Machine-learning estimates, not calculations

ML-estimated r2SCAN+rVV10 run on tetragonal SrS₂(100) deposited on orthorhombic YCuS₂(100) finished: work of separation = 1.2 J/m²
ML-estimated r2SCAN+rVV10 run on fcc Co(100) deposited on hexagonal NiAs(10-10) finished: work of separation = 2.8 J/m²
ML-estimated r2SCAN+rVV10 run on hexagonal Na₃P(10-10) deposited on trigonal ZrSe₂(0001) finished: work of separation = 0.5 J/m²
ML-estimated r2SCAN+rVV10 run on cubic AgBr(100) deposited on hexagonal SrAs(10-10) finished: work of separation = 1.3 J/m²
ML-estimated r2SCAN+rVV10 run on palmierite-type Ba₃V₂O₈(0001) deposited on ferroelectric orthorhombic ZrO₂(210) finished: work of separation = 1 J/m²
ML-estimated r2SCAN+rVV10 run on Fm-3m Ir2P(100) on R-3m PdCoO2(0001) finished: work of separation = 4.9 J/m²
ML-estimated r2SCAN+rVV10 run on I41/a SrMoO4(001) on F-43m ZnS(100) finished: work of separation = 0.9 J/m²
ML-estimated r2SCAN+rVV10 run on rhombohedral Y₂C(10-14) deposited on orthorhombic Cs₂S₃(110) (remark: this method failed a lab check: work of separation) finished: work of separation = 1.5 J/m²
ML-estimated r2SCAN+rVV10 run on tetragonal WB(001) deposited on δ-ZnCl₂(010) (remark: this method failed a lab check: work of separation) finished: work of separation = 0.9 J/m²
ML-estimated r2SCAN+rVV10 run on orthorhombic V₆Si₅(110) deposited on cubic BeS(110) (remark: this method failed a lab check: work of separation) finished: work of separation = 1 J/m²
ML-estimated r2SCAN+rVV10 run on hexagonal Hf₃Al₃C₅(0001) deposited on bcc Cr(110) finished: work of separation = 2.7 J/m²
ML-estimated r2SCAN+rVV10 run on trigonal ZrTe₂(0001) deposited on kagome CoSn(10-10) finished: work of separation = 1 J/m²
ML-estimated r2SCAN+rVV10 run on cubic Rb₂Te(110) deposited on tetragonal CuInSe₂(110) finished: work of separation = 0.6 J/m²
ML-estimated r2SCAN+rVV10 run on hexagonal Zr(10-11) deposited on sulvanite-type Cu₃TaTe₄(100) (remark: this method failed a lab check: work of separation) finished: work of separation = 1.9 J/m²
ML-estimated r2SCAN+rVV10 run on Pb(001)–TaN-terminated tungsten carbide-type TaN(10−11) interface (remark: this method has passed no lab check, and failed one on pairs that react) finished: work of separation = 1.6 J/m²
ML-estimated r2SCAN+rVV10 run on R3m NiS(11-20) on Fm-3m Al(111) finished: work of separation = 2 J/m²